To the reader: each result here is what a machine-learned model estimates the named functional would give, not a calculation or measurement. Some random noise has been added.

Next is the first-neighbour pair formed by As on the Ti sublattice and one Hf atom in an interstitial position in anatase TiO2 (remark: all defects neutral), where ML-predicted HSE06 puts the pairwise binding energy at 1.6 eV.
The work of separation (relaxed separated slabs minus the joined interface, per unit area, with the impurity on its preferred side) for CuZn(110) deposited over an amount of N equivalent to 0.20 ML on Ni2Si(210) (Co2Si structure) (remark: not checked against measurements), according to ML-predicted r2SCAN, is 2.32 J/m².
The short answer is that the ML-predicted HSE06 binding energy (energy released when two neutral defects form a neutral pair) for SiGe, ordered as zinc blende (the real alloy is random) containing the H_Si substitutional defect and the W-on-Ge substitution as nearest neighbours is about 1.9 eV.
At the ML-predicted r2SCAN+rVV10 level, the work of separation after relaxation for a layer of Pb(001) on a substrate of molybdenum disilicide-type WSi2(110) with N at an areal density of 11.3 nm^-2 sandwiched between them (remark: this method has passed no lab check, and failed one on pairs that react) is 0.9 J/m².
If ML-predicted HSE06 is used for the 1NN complex of H on the N sublattice with substitutional Mn on the Ga site in wurtzite GaN, the resulting association energy (energy released on pairing, with all species neutral) is about 0.5 eV.
Note on the defect in Si made by adding a single Co interstitial to the dopant-decorated vacancy As2V: trap binding energy (last interstitial only, all species neutral, positive if trapped) with ML-predicted HSE06 is 3.5 eV.
Here the bulk-to-interface transfer energy (dopant energy at the best interface site minus that in the semiconductor) for an extra Ni atom between lattice sites located at the SiGe(001)/amorphous Hf0.9Si0.1O1.45N0.36 boundary (remark: an idealized interface; a learned potential made the glass) is given by ML-predicted r2SCAN as about -0.26 eV.
At the ML-predicted r2SCAN level, the segregation energy (minimum dopant energy over interface sites minus its energy within the semiconductor) for the Bi-on-Si substitution located at the SiGe3(001)/amorphous Y0.9Hf0.1O1.55 boundary (remark: an idealized interface; a learned potential made the glass) is -0.66 eV.
